# Properties predicted by machine learning for possibly hypothetical materials

triclinic La2CrCu3AuO10 in P1, No. 1
functional: ML-r²SCAN+U
formation enthalpy: -1.81 eV/atom

Y2Ni3O6 in Pnma
functional: ML-r²SCAN+U
incompressibility: 158 GPa

4H-SiC covered by a-Ti0.9P0.1O2.05
functional: ML-r²SCAN with hybrid band edges
remark: a learned potential made the glass; this method failed a lab check
electron injection barrier: -0.16 eV

orthorhombic ZnAcAl4As5Te in Pmc2_1, No. 26
functional: ML-r²SCAN
r2SCAN high-frequency relative permittivity: 9.0

triclinic intermetallic Y2MgGa3Ni3 in P1, No. 1
functional: ML-r²SCAN
modulus of elasticity in shear: 36.7 GPa

amorphous silicon aluminum hafnium titanium oxide (Al/(Si+Al+Hf+Ti) = 0.28, Hf/(Si+Al+Hf+Ti) = 0.21, Ti/(Si+Al+Hf+Ti) = 0.06)
functional: ML-r²SCAN+rVV10
remark: a learned potential made the glass
density: 4.03 g cm⁻³

crystalline HfNbN2 on amorphous ZrO2
functional: ML-r²SCAN
remark: a learned potential made the glass; this method failed a lab check
effective work function: 3.82 eV

amorphous Si64Y24Sr12 oxynitride with 11% N
functional: an ML model of a learned potential
density: 3.38 g cm⁻³

InP/InAlAs (31.25% In) heterojunction on AlAs0.6875Sb0.3125(001)
functional: ML-HSE06 with spin–orbit coupling
remark: this method failed a lab check
Ec(In0.3125Al0.6875As) - Ec(InP): 0.53 eV

(10-12)-oriented trigonal Hf7Zr2GeN8 surface in P-3m1, No. 164
functional: ML-r²SCAN
CO adsorption energy (r2SCAN): -1.97 eV

(001)-oriented monoclinic ZrTa4NbPRu surface in P2/m, No. 10
functional: ML-r²SCAN
H adsorption energy (r2SCAN): -1.10 eV

ML PtSe2 on a VSe2 electrode
functional: ML-r²SCAN+rVV10
unrelaxed separation energy per unit area: 0.30 J m⁻²

SrHf3Ti3CoN6 in C2/m
functional: ML-GGA-PBEsol
modulus of elasticity in shear: 121 GPa

(110)-oriented tetragonal Y10MnP5S4 surface in P4/mmm, No. 123
functional: ML-r²SCAN
work function Φ: 2.92 eV

amorphous In32Si26Zn22Sn20 oxide
functional: ML-r²SCAN+rVV10
remark: a learned potential made the glass
Young's modulus of elasticity: 97 GPa

amorphous zirconium strontium hafnium oxide (Sr/(Zr+Sr+Hf) = 0.26, Hf/(Zr+Sr+Hf) = 0.18)
functional: ML-r²SCAN+rVV10
remark: a learned potential made the glass
energy of formation ΔEf: -3.62 eV/atom

triclinic C2H5KN3O4NbS in P-1, No. 2
functional: ML-r²SCAN+rVV10
predicted energy gap: 3.00 eV

hexagonal Rh6Ge2Ga in P-62m, No. 189
functional: ML-r²SCAN
plasma frequency: 2.94 eV

tetragonal Lu5Si3O in I4/mcm, No. 140
functional: ML-r²SCAN
plasma frequency: 2.03 eV

amorphous Ga42As40Al18 oxide
functional: ML-r²SCAN
remark: a learned potential made the glass
dielectric constant κ (static): 9.0

Ca3MgSnSe5 in R3m
functional: ML-r²SCAN
incompressibility: 53 GPa

orthorhombic intermetallic YCu2Ag2Pt in Pnnm, No. 58
functional: ML-r²SCAN
predicted energy gap: 0.00 eV

tetragonal Ga4Si3O12 in I-42d, No. 122
functional: ML-r²SCAN
remark: without LO-TO splitting
highest phonon wavenumber at q = 0 (without LO–TO splitting): 1060 cm-1

amorphous aluminum silicon phosphorus oxide (Si/(Al+Si+P) = 0.27, P/(Al+Si+P) = 0.04)
functional: ML-r²SCAN
remark: a learned potential made the glass
dielectric constant κ (static): 6.79